Surrogate-model predictions

PdTe(10-10)/hexagonal C(0001) interface
functional: ML-estimated r²SCAN+rVV10
work of separation: 0.33 J/m²

IrO2(110)/LiPb(11-20) interface
functional: ML-estimated r²SCAN+rVV10
work of separation: 2.26 J/m²

Cs2HgO2(110)/CdCN2(11-20) interface
functional: ML-estimated r²SCAN+rVV10
work of separation: 0.72 J/m²

V3B2(110)/BaZrO3(110) interface
functional: ML-estimated r²SCAN+rVV10
remark: this method failed a lab check: work of separation
work of separation: 2.6 J/m²

Sn(100)/N-terminated Ta2N(−12−11) (ε-Fe2N structure) stack
functional: ML-estimated r²SCAN+rVV10
remark: this method has passed no lab check, and failed one on pairs that react
work of separation: 1.84 J/m²

P6/mmm TaB2(0001) on Fm-3m Na2Te(111)
functional: ML-estimated r²SCAN+rVV10
remark: this method failed a lab check: work of separation
work of separation: 0.78 J/m²

Fm-3m Co(110) on P4132 Nb3Al2C(110)
functional: ML-estimated r²SCAN+rVV10
work of separation: 4.18 J/m²

Cmcm BaPd(010) on P-3m1 TiSe2(0001)
functional: ML-estimated r²SCAN+rVV10
work of separation: 1.24 J/m²